Calculated results with some random noise added

According to approximate HSE06, substitutional Pt on the Si site and S occupying one Si site on neighbouring sites in silicon has a binding energy of the complex formed via Pt_Si(-1) + S_Si(0) + e⁻ → Pt_Si–S_Si(-2) of 2.03 eV.
At the approximate HSE06 level, Cl_int(-1) in SrTiO3 (tetragonal) shows an activation energy for migration (in all three dimensions) of 1.37 eV.